Neural-network predictions (not calculations).

ML-DFT-r2SCAN run on amorphous Cu73Ti27 (remark: a learned potential made the glass) finished: mean coordination = 12.3
ML-r²SCAN+rVV10 run on a-Al–C–N–H (19 at.% Al, 50 at.% C, 14 at.% N and 17 at.% H, 2.313 g/cc) (remark: a learned potential made the glass; the potential biases the coordination) finished: mean coordination = 3.4
ML-r²SCAN+rVV10 run on amorphous Si52N48 at 2.712 g/cm³ (remark: a learned potential made the glass; the potential biases the coordination) finished: mean coordination = 3.5
ML-DFT-r2SCAN run on a-Mg–Y–Te (23 at.% Mg, 6 at.% Y and 71 at.% Te) (remark: a learned potential made the glass) finished: mean coordination = 3.8
ML-r²SCAN+rVV10 run on amorphous S10Si90 (remark: a learned potential made the glass) finished: mean coordination = 4.7
ML-DFT-r2SCAN run on Hf–Zn–Si metallic glass (57 at.% Hf, 18 at.% Zn and 25 at.% Si) (remark: a learned potential made the glass) finished: mean coordination = 11.7
ML-r²SCAN+rVV10 run on amorphous W89Ni11 at 2.207 g/cm³ (remark: a learned potential made the glass; the potential biases the coordination) finished: mean coordination = 9.2
ML-DFT-r2SCAN run on Co–Fe–Zr metallic glass (74 at.% Co, 19 at.% Fe and 7 at.% Zr) (remark: a learned potential made the glass) finished: mean coordination = 12.7
ML-DFT-r2SCAN run on a-Fe–Co–Ni–Te (58 at.% Fe, 24 at.% Co, 6 at.% Ni and 12 at.% Te) (remark: a learned potential made the glass) finished: mean coordination = 11.7
ML-r²SCAN+rVV10 run on a-Ge–P–Te–Se (9 at.% Ge, 24 at.% P, 34 at.% Te and 33 at.% Se) (remark: a learned potential made the glass) finished: mean coordination = 2.5
ML-r²SCAN+rVV10 run on a-Ge–Si–Se (42 at.% Ge, 30 at.% Si and 28 at.% Se) (remark: a learned potential made the glass) finished: mean coordination = 3.5
ML-r²SCAN+rVV10 run on amorphous Y38Se54Te8 (remark: a learned potential made the glass) finished: mean coordination = 5.1